Approximate values from a learned model for possibly hypothetical materials:

ZrPt3 on ZnS(001) was studied in ML-r2SCAN with HSE06 band edges (remark: this method failed a lab check), where its hole barrier equals 2.09 eV. HfIr3 on c-BN(110) was studied in ML-r2SCAN with HSE06 band edges (remark: this method failed a lab check), where its hole barrier equals 2.70 eV.